These calculated values have been blurred a little, so none is exact.

For a system consisting of Nᵢ diffusion in bulk 2H-tungsten(IV) selenide (q=0, unpaired electrons: 1), the approximate DFT (r2SCAN) upper bound to the energy barrier for migration in three dimensions is 3.6 eV.
Our approximate DFT (r2SCAN) estimate of the upper bound to the energy barrier for migration in three dimensions for migration of the Fe_Al–Vac_Al pair in θ-aluminum(III) oxide (q=-3, unpaired electrons: 5) is 3.38 eV.
The short answer is that the approximate DFT (r2SCAN) upper bound to the energy barrier for migration in three dimensions for Mnᵢ diffusion in bulk 2H-tungsten(IV) selenide (q=+2, unpaired electrons: 5) is 3.33 eV.
In the case of C migration by the interstitial mechanism in YF3 (Pnma, orthorhombic, charge -2, unpaired electrons: 2), the upper bound to the energy barrier for migration in three dimensions from approximate DFT (r2SCAN) is 1.37 eV.
Checked the approximate DFT (r2SCAN) (2 0 -1) in-plane migration barrier (upper bound) for Liᵢ diffusion in β-gallium sesquioxide (q=+1) and got about 1.1 eV.
Q: What is the approximate DFT (r2SCAN) (1 0 0) in-plane migration barrier (upper bound) for migration of the Ta_Zr–Vac_Zr pair in monoclinic zirconium(IV) oxide (q=-3)? A: 3.11 eV.
Our approximate DFT (r2SCAN) estimate of the upper bound to the energy barrier for migration in three dimensions for Liᵢ diffusion in aluminium nitride (q=+1) is about 1.97 eV.
Here the upper bound to the energy barrier for migration in three dimensions for S migration by the vacancy mechanism in HfO2 (Pca21, polar orthorhombic, on O's site, paired with a vacancy of O, charge +2) is given by approximate DFT (r2SCAN) as about 1.93 eV.
The approximate DFT (r2SCAN) (2 0 -1) in-plane migration barrier (upper bound) for Coᵢ diffusion in θ-aluminum(III) oxide (q=0, unpaired electrons: 1) is about 2.18 eV.
Checked the approximate DFT (r2SCAN) upper bound to the energy barrier for migration in three dimensions for Hfᵢ diffusion in 4H-carborundum (q=+4) and got about 3.54 eV.
[approximate DFT (r2SCAN)] The upper bound to the energy barrier for migration in three dimensions for Cᵢ diffusion in monoclinic zirconium(IV) oxide (q=+4) is about 3.62 eV.
